Q: What does an ML model of a dielectric-dependent hybrid + spin-orbit coupling give for a NaNbO3/SrZrO3 heterostructure on a (001) La0.5Y0.5ScO3 substrate (remark: this method failed a lab check)?
A: The valence band step from SrZrO3 to NaNbO3 is 0.6 eV.

Q: What does an ML model of a dielectric-dependent hybrid + spin-orbit coupling give for a LaAl0.75Sc0.25O3/LaScO3 heterostructure on a (001) SrTiO3 substrate (remark: this method failed a lab check)?
A: The valence band step from LaScO3 to LaAl0.75Sc0.25O3 is -0.1 eV.

Q: What does an ML model of a dielectric-dependent hybrid + spin-orbit coupling give for a LaScO3/PbHf0.75Ti0.25O3 heterostructure on a (001) KTaO3 substrate (remark: this method failed a lab check)?
A: The valence band step from PbHf0.75Ti0.25O3 to LaScO3 is -0.9 eV.

Task: estimate the ML model of a dielectric-dependent hybrid + spin-orbit coupling result for a Sr0.5Pb0.5HfO3/SrZr0.25Sn0.75O3 heterostructure on a (001) Sr0.5Pb0.5Hf0.75Ge0.25O3 substrate (remark: this method failed a lab check).
Answer: valence band step from SrZr0.25Sn0.75O3 to Sr0.5Pb0.5HfO3 1.4 eV

Task: estimate the ML model of a dielectric-dependent hybrid + spin-orbit coupling result for a SrHf0.5Ge0.5O3/BaSnO3 heterostructure on a (001) BaSnO3 substrate (remark: this method failed a lab check).
Answer: valence band step from BaSnO3 to SrHf0.5Ge0.5O3 0.2 eV

Q: What does an ML model of a dielectric-dependent hybrid + spin-orbit coupling give for a La0.5Bi0.5Al0.75In0.25O3/KTaO3 heterostructure on a (001) KSbO3 substrate (remark: this method failed a lab check)?
A: The valence band step from KTaO3 to La0.5Bi0.5Al0.75In0.25O3 is 0.6 eV.

Q: What does an ML model of a dielectric-dependent hybrid + spin-orbit coupling give for a BaTiO3/NaSbO3 heterostructure on a (001) NaSbO3 substrate (remark: this method failed a lab check)?
A: The valence band step from NaSbO3 to BaTiO3 is 1.4 eV.

Q: What does an ML model of a dielectric-dependent hybrid + spin-orbit coupling give for a KTaO3/SrGeO3 heterostructure on a (001) NdGaO3 substrate (remark: this method failed a lab check)?
A: The valence band step from SrGeO3 to KTaO3 is -0.4 eV.

Q: What does an ML model of a dielectric-dependent hybrid + spin-orbit coupling give for a CaZrO3/BaTiO3 heterostructure on a (001) CaTiO3 substrate (remark: this method failed a lab check)?
A: The valence band step from BaTiO3 to CaZrO3 is -0.7 eV.

Q: What does an ML model of a dielectric-dependent hybrid + spin-orbit coupling give for a β-Al1.25In0.25Ga0.5O3/β-Al0.75In0.25GaO3 heterostructure on a (001) β-In0.25Ga1.75O3 substrate (remark: this method failed a lab check)?
A: The valence band step from β-Al0.75In0.25GaO3 to β-Al1.25In0.25Ga0.5O3 is -0.2 eV.

Task: estimate the ML model of a dielectric-dependent hybrid + spin-orbit coupling result for a K0.5Ag0.5TaO3/Ba0.5Ca0.5ZrO3 heterostructure on a (001) LaAl0.25Sc0.75O3 substrate (remark: this method failed a lab check).
Answer: valence band step from Ba0.5Ca0.5ZrO3 to K0.5Ag0.5TaO3 0.6 eV

Task: estimate the ML model of a dielectric-dependent hybrid + spin-orbit coupling result for β-AlIn0.25Ga0.75O3/β-Al1.25In0.25Ga0.5O3 on β-Al0.75In0.5Ga0.75O3(001) (remark: this method failed a lab check).
Answer: valence band step from β-Al1.25In0.25Ga0.5O3 to β-AlIn0.25Ga0.75O3 0.1 eV